Surrogate-model predictions

ML-r2SCAN+rVV10 predicts that the cubic YSe(100)/half-Heusler NbFeSb(110) interface (remark: this method failed a lab check: work of separation) has a work of separation of 1.85 J/m².
ML-r2SCAN+rVV10 predicts that the hexagonal Ta₅N₆(101̄0)/orthorhombic SrGd₂O₄(001) interface (remark: this method failed a lab check: work of separation) has a work of separation of 2 J/m².
ML-r2SCAN+rVV10 predicts that the orthorhombic Zr₂Se(100)/rhombohedral RbSmO₂(101̄4) interface (remark: this method failed a lab check: work of separation) has a work of separation of 0.84 J/m².
ML-r2SCAN+rVV10 gives the fluorite-type NiSi₂(111)/cubic BeSe(110) interface (remark: this method failed a lab check: work of separation) a work of separation of 0.46 J/m².
ML-r2SCAN+rVV10 predicts that the CsCl-type SmRh(110)/orthorhombic Mg₂SiO₄(100) interface (remark: this method failed a lab check: work of separation) has a work of separation of 1.55 J/m².
ML-r2SCAN+rVV10 predicts that the cubic KCl(100)/trigonal CdAs₂O₆(101̄0) interface has a work of separation of 0.41 J/m².
ML-r2SCAN+rVV10 predicts that the cubic SrTe(100)/rhombohedral Sr₂NBr(0001) interface has a work of separation of 0.22 J/m².
ML-r2SCAN+rVV10 gives the face-centered cubic Ag(100)/rock-salt InTe(100) interface a work of separation of 1.16 J/m².